Output of a DFT surrogate for materials that may not exist:

[ML-r2SCAN+rVV10] La4VTeSe2 in Imma: interband ε2 (0.5 eV) = 36.9
[ML-r²SCAN] Ti3W2Re3 in Immm: interband ε2 (0.5 eV) = 47
[ML-r²SCAN] Ti8NiIr3 in P4/mmm: interband ε2 (0.5 eV) = 54
[ML-r²SCAN] Mg4PtGa3 in P4/mmm: interband ε2 (0.5 eV) = 105
[ML-r²SCAN] LaRu2Sb3 in Cmcm: interband ε2 (0.5 eV) = 37.7
[ML-r²SCAN] HfPdAuAl in P6_3mc: interband ε2 (0.5 eV) = 25.4
[ML-r²SCAN] V12CoSn3Mo2 in P4/mmm: interband ε2 (0.5 eV) = 79
[ML-r²SCAN] Sr9Cr2B10Au3N3 in R3m: interband ε2 (0.5 eV) = 18.5
[ML-r²SCAN] Hf11Mg2Cu15Ir10 in R-3m: interband ε2 (0.5 eV) = 79
[ML-r²SCAN] Mg2Cu3Ag2 in R-3m: interband ε2 (0.5 eV) = 74
[ML-r²SCAN] SrV2RhB in P4/mmm: interband ε2 (0.5 eV) = 30.6
[ML-r²SCAN] YMg6Sc2Ga5 in C2/m: interband ε2 (0.5 eV) = 63
[ML-r²SCAN] Zn2Co3P in R-3m: interband ε2 (0.5 eV) = 48
[ML-r2SCAN+rVV10] Ba2SrScSe4 in Im-3m: interband ε2 (0.5 eV) = 2.38
[ML-r²SCAN] Zr3InGeN in P-3m1: interband ε2 (0.5 eV) = 55
[ML-r²SCAN] YRh4Ga2Al in R-3m: interband ε2 (0.5 eV) = 29.3
[ML-r²SCAN] BaSi6 in Im-3m: interband ε2 (0.5 eV) = 36.3
[ML-r²SCAN] VRe2Mn in P4/mmm: interband ε2 (0.5 eV) = 72
[ML-r²SCAN] Mg3Ga4Zn7 in C2/m: interband ε2 (0.5 eV) = 91
[ML-r²SCAN] CaY2Zn in Pnma: interband ε2 (0.5 eV) = 58
[ML-r2SCAN+rVV10] La4PtPS2 in P2/m: interband ε2 (0.5 eV) = 39.3
[ML-r²SCAN] ScGaAg2 in Fm-3m: interband ε2 (0.5 eV) = 16.2
[ML-r²SCAN] Mn3Nb3Zn4N2 in P4/m: interband ε2 (0.5 eV) = 54
[ML-r²SCAN] Ca3Zr2Pa6Cr6Pd9 in Pm: interband ε2 (0.5 eV) = 69